Estimates, from a fitted model

ML-estimated band gap [electron volts]:
Ba3NiMo2O9 is 1.2
Eu3Ag2Se2S8 is 1.3
Bi2.85Nb0.15SbO7 is 3.0
Cs1.2K0.8NaBiCl6 is 3.3
GaSn2I5 is 2.0
SnZr0.14Ti0.86Se3 is 0.68
BaV4H2S12 (P4/nbm) is 1.3
Te4As3 is 0.66
Dy4O4SnTe4 is 0.66
Sr2Nd2Nb4O15 is 4.1
BaSbS3 is 2.2
CsSmSiTe4 is 1.5
CeIn3O6 is 2.6
Ag1.9Cu0.1Ba3S4 is 2.5
Tl9LuTe1.2S4.8 is 0.9
Sm2Cd3B6S15 is 2.6
Ca2MgO2F2 is 7.1
GdBiS2O is 1.0
Tl2SeBr6 is 2.0
SbAl5O8 is 5.1
Na2Sr3Sn3S10 is 2.7
InAsS4 is 2.8
ZnSiSb2 is 1.2
Sn0.9Ge0.1Se is 0.8